Estimates, from a fitted model

For each compound: ML-estimated bulk modulus B [GPa]; ML-estimated enthalpy of formation ΔH_f [eV/atom]
SrMn1.86Cr0.14BiO6 (P4mm, #99) 112 -2.12
EuRhSn3 68 -0.67
Mn6AlSiC4 174 -0.23
BaMgRu2O6 133 -2.00
Zn0.92Cd0.08S 75 -1.02
Cs2Hf3Sr4Se2O17 107 -2.76
CoCu3O12Ti4 (Im-3) 203 -2.37
Au2S2O7 28.6 -0.93
Zr6Mn3Cu11Si11 142 -0.51
La3GePb4 52 -0.74
Be3In2Si6O18 (P6/mcc, #192) 163 -2.92
Ba2SrBi2 25.2 -1.05
Hf3GaCO 195 -1.50
HgCr1.8Bi0.2Se4 75 -0.57
Be4Ge2O7(OH)2 78 -2.35
La2Cr5Pd5 106 -0.33